Within ML-r2SCAN+rVV10, ordered SbTe0.5Se2.5 (P-3) is found to have a predicted lowest direct bandgap of 0.66 eV.